Surrogate-model predictions

We ran ML-r²SCAN+rVV10 on β-Co(110)/BaSnO3(110) (remark: this method failed a lab check: work of separation) and found that its work of separation is 2.1 J m⁻². We ran ML-r²SCAN+rVV10 on InF3(10-14)/AgI(110) and found that its work of separation is 0.5 J m⁻². When RuAl(110)/NiSb(10-11) is calculated with ML-r²SCAN+rVV10, the work of separation is 2.89 J m⁻². We ran ML-r²SCAN+rVV10 on Fm-3m Co(111) on F-43m BN(110) (remark: this method failed a lab check: work of separation) and found that its work of separation is 2.05 J m⁻². We ran ML-r²SCAN+rVV10 on P-3m1 SiTe2(0001) on P21/c LaVO4(010) (remark: this method failed a lab check: work of separation) and found that its work of separation is 0.24 J m⁻². We ran ML-r²SCAN+rVV10 on YSb(100)/SrAl4O7(001) (remark: this method failed a lab check: work of separation) and found that its work of separation is 1.05 J m⁻². We ran ML-r²SCAN+rVV10 on ScGe2(021)/tetragonal PbTiO3(100) (remark: this method failed a lab check: work of separation) and found that its work of separation is 1.37 J m⁻². We ran ML-r²SCAN+rVV10 on Ta2B(211)/Na(110) and found that its work of separation is 1.38 J m⁻². We ran ML-r²SCAN+rVV10 on NdMg2(110)/hexagonal Co(0001) and found that its work of separation is 2.96 J m⁻². We ran ML-r²SCAN+rVV10 on ZrGe(110)/CoSn(10-10) and found that its work of separation is 2.75 J m⁻². We ran ML-r²SCAN+rVV10 on Rh(111)/ScAlCO(01-12) (remark: this method failed a lab check: work of separation) and found that its work of separation is 2.02 J m⁻². When P6/mmm FeSn(20-21) on R-3m Sr3P2O8(01-15) is calculated with ML-r²SCAN+rVV10 (remark: this method failed a lab check: work of separation), the work of separation is 0.82 J m⁻². We ran ML-r²SCAN+rVV10 on TiW(100) [bcc (100)]/NbC(100) and found that its work of separation is 5.06 J m⁻². We ran ML-r²SCAN+rVV10 on LaCu2(10-11)/IrSi(101) and found that its work of separation is 2.84 J m⁻². We ran ML-r²SCAN+rVV10 on TmTl(111)/CaNb2O4(010) (remark: this method failed a lab check: work of separation) and found that its work of separation is 1.66 J m⁻². When Co2B(211)/TaO2(110) is calculated with ML-r²SCAN+rVV10, the work of separation is 1.99 J m⁻². We ran ML-r²SCAN+rVV10 on BaNbO3(100)/cubic SrZrO3(100) (remark: this method failed a lab check: work of separation) and found that its work of separation is 3.03 J m⁻². We ran ML-r²SCAN+rVV10 on TaRu(110)/Nb3B4(001) and found that its work of separation is 5.08 J m⁻². When Pt(100)/V3Sn(110) is calculated with ML-r²SCAN+rVV10, the work of separation is 6.79 J m⁻². We ran ML-r²SCAN+rVV10 on Mo3Al2C(100)/TaMoN(001) and found that its work of separation is 2.84 J m⁻². We ran ML-r²SCAN+rVV10 on Pm-3n Nb3Au(100) on P-3m1 TiSe2(0001) and found that its work of separation is 1.95 J m⁻². We ran ML-r²SCAN+rVV10 on the V2C(111)/La(111) interface (remark: this method has passed no lab check, and failed one on pairs that react) and found that its work of separation is 2.9 J m⁻². We ran ML-r²SCAN+rVV10 on P6/mmm NbAu2(10-11) on Pm-3m AuZn(100) and found that its work of separation is 2.72 J m⁻². When BiSe2(10-1)/GaSb(100) is calculated with ML-r²SCAN+rVV10, the work of separation is 0.98 J m⁻².